Properties predicted by machine learning for materials that may not exist (not calculations).

Formula & Space group & System & Functional & Remark & (1+/0) thermodynamic transition level above the valence band edge [eV] \\
\hline
GeSi2O2 & C2 & P on Si's site & ML-r2SCAN with HSE06 band edges & further charges may be stable & 1.32 \\
Li4WO5 & P-1 & W vacancy & ML-HSE06 hybrid DFT & further charges may be stable & 1.77 \\
In2MgO4 & Fd-3m, no. 227 & O self-interstitial & ML-r2SCAN with HSE06 band edges & further charges may be stable & 1.20 \\
MgP2Sn & P-4m2, no. 115 & Si at the Sn position & ML-r2SCAN+rVV10 with HSE06 band edges & further charges may be stable & 0.01 \\